Formula; Symmetry; Case; Method; Remark; Transition level ε(0/-1) measured from the VBM [eV]
hexagonal Na2ZrSi3O9; P63/m, No. 176; v_O; ML-r2SCAN with HSE06 band edges; further charges may be stable; 6.33
ZnP2S6; C2/c; Ni on Zn's site; ML-HSE06; further charges may be stable; 2.05
monoclinic Mg2Si2As3P; C2, No. 5; Hf_Si; ML-r2SCAN with HSE06 band edges; further charges may be stable; 1.97
trigonal CaZn2As2; P-3m1, No. 164; Si_As; ML-HSE06; further charges may be stable; 0.02
Zn4Te3Se; P-43m; Pd on Zn's site; ML-HSE06; further charges may be stable; 0.92
monoclinic Tl2Ge2S5; C2/c, No. 15; Ge_Tl; ML-DD-RSH-CAM; further charges may be stable; 1.94
Ti2Pt2SnSb; Pm; Ti vacancy; ML-HSE06; further charges may be stable; 0.25
orthorhombic Nd3O4Br; Cmcm, No. 63; Br_i; ML-r2SCAN with HSE06 band edges; "further charges may be stable; 4f levels left out"; 1.88
monoclinic Ag2In2TeSe3; C2, No. 5; N_Se; ML-DD-RSH-CAM; further charges may be stable; 0.18
AlN; P42/mnm; C on N's site; ML-HSE06; further charges may be stable; 1.86
Ga2AlP3; Cmc21; Cr on Ga's site; ML-r2SCAN with HSE06 band edges; further charges may be stable; 1.29
orthorhombic ordered Ga0.2Al0.8P; Imm2, No. 44; Mg_Ga; ML-r2SCAN with HSE06 band edges; further charges may be stable; 0.14
triclinic C7H7N2NdO8; P-1, No. 2; v_O; ML-r2SCAN+rVV10 with HSE06 band edges; "further charges may be stable; 4f levels left out"; 4.00
CaCu4Ge2PbS8; C2/c; N on S's site; ML-HSE06; further charges may be stable; 0.14
rhombohedral CdInSbTe; R3m, No. 160; C_Sb; ML-r2SCAN+rVV10 with HSE06 band edges; further charges may be stable; 0.01
monoclinic Sr2Ti3O8; C2/m, No. 12; Sc_Ti; ML-HSE06; further charges may be stable; 0.77